These calculated values have been blurred a little, so none is exact

According to approximate HSE06, the Si–S complex (Si_Al–S_N) in w-aluminum nitride has a binding energy for neutral defects (energy cost of separating the pair) of 2.05 eV.
At the approximate HSE06 level, N on O's site next to Ta on Hf's site in HfO2 [Pca21] shows a transition level ε(0/-) measured from the VBM of 4.98 eV.